Neural-network predictions for known or invented materials (not calculations):

RbCr2RhO8 (C2/m) | ML-r²SCAN and HSE06 | electronic contribution to the dielectric constant 4.4
RbBa2TiO4F (I4/mcm) | ML-r²SCAN | electronic contribution to the dielectric constant 3.3